Compound & Space group & System & Method & Remark & Result \\
\hline
SrCuAsSe3 & P21/m & - & ML-DFT (r2SCAN) & - & shear modulus 24.3 GPa \\
C22H28P2NiO10 & P-1 & - & ML-r2SCAN+rVV10 & - & hole mass 11.7 m_e \\
SiC(0001) & R-3 & - & ML-DFT (r2SCAN) & - & surface energy 2.61 J/m² \\
(Ga2O3)0.942(WO3)0.058 glass & - & - & ML-r2SCAN with HSE06's shift & a learned potential made the glass; this method failed a lab check & estimated Tauc gap 3.55 eV \\
Ti3Pt4Zn2 & C2/m & neutral vacant Zn site, Zn-rich & ML-DFT (r2SCAN) & - & formation energy 1.55 eV \\
Pr2(C2O4)(HPO3)2·4H2O & P-1 & - & ML-DFT (r2SCAN) & without LO-TO splitting & highest zone-center phonon 3665 cm⁻¹ \\
T2-phase Nb5GeB2(110) & - & - & ML-DFT (r2SCAN) & - & surface energy 2.86 J/m² \\
I-42m Ag2ZnSnS4(001) on P42/mmc PtS(101) & - & - & ML-r2SCAN+rVV10 with HSE06 band edges & - & valence offset (film less substrate) -0.28 eV \\
interface of InxGa1−xSb (x = 0.1875) with MgSe1−xTex (x = 0.875) (substrate: GaSb(001)) & - & - & ML-HSE06 with spin–orbit coupling & this method failed a lab check & hole barrier from the first layer into the second 1.49 eV \\
SrZn3(CO3)4 & R32 & N replacing O & ML-r2SCAN with HSE06 band edges & further charges may be stable & transition level above valence band (0/-1) 2.42 eV \\
Fr2Ga2As2O7 & Imm2 & - & ML-DFT (r2SCAN) & - & bulk modulus 38.4 GPa \\
Sc3Al5CuPt2Rh & P-62m & - & ML-DFT (r2SCAN) & - & plasma frequency 3.98 eV \\
Ag2CdGeS4 & I-4 & - & ML-r2SCAN+rVV10 & without LO-TO splitting & highest zone-center phonon 376 cm⁻¹ \\
Ba2Ni2Sb2N & C2/m & - & ML-DFT (r2SCAN) & - & bulk modulus 50.4 GPa \\
rock-salt TbAs(100) on top of monoclinic Nb2O5(100) & - & - & ML-r2SCAN+rVV10 & this method failed a lab check & work of separation 0.91 J/m² \\
Hg0.3125Cd0.6875S/In0.5Al0.1875Ga0.3125P on InP(001) & - & - & ML-HSE06 with spin–orbit coupling & this method failed a lab check & hole barrier from the first layer into the second -0.65 eV \\